Output of a DFT surrogate for real and hypothetical materials.

With ML-r²SCAN+rVV10 with HSE06 band edges, we obtain for the P4/mmm iron platinum (001)/C2/m Ga4GeO8(20-1) interface, fit 2 (remark: this method failed a lab check) an electron barrier of 0.38 eV. With ML-r²SCAN+rVV10 with HSE06 band edges, we obtain for the Fd-3m YRh2(111)/I4/mmm Ba4Sb2O(001) interface (remark: this method failed a lab check) an electron barrier of 0.11 eV. With ML-r²SCAN+rVV10 with HSE06 band edges, we obtain for Cmcm LaRh(010) on P-3m1 ZrS2(0001) (remark: this method failed a lab check) an electron barrier of 0.22 eV. Calculations on the P21/m tantalum triselenide (10-1)/Fddd RuGa2(010) interface with ML-r²SCAN+rVV10 with HSE06 band edges (remark: this method failed a lab check) yield an electron barrier of 0.73 eV. With ML-r²SCAN+rVV10 with HSE06 band edges, we obtain for the I4/mmm molybdenum disilicide (101)/F-43m beryllium telluride (110) interface (remark: this method failed a lab check) an electron barrier of 1.25 eV. Calculations on the Im-3m niobium(110)/F-43m boron nitride (110) interface with ML-r²SCAN+rVV10 with HSE06 band edges (remark: this method failed a lab check) yield an electron barrier of 3.05 eV. With ML-r²SCAN+rVV10 with HSE06 band edges, we obtain for Pnnm Pd2B(010) on P21/c ZrO2(110) (remark: this method failed a lab check) an electron barrier of 2.01 eV. Calculations on Pm-3m PdCu3(110) on P21/c SrBiO3(010) with ML-r²SCAN+rVV10 with HSE06 band edges (remark: this method failed a lab check) yield an electron barrier of 0.22 eV.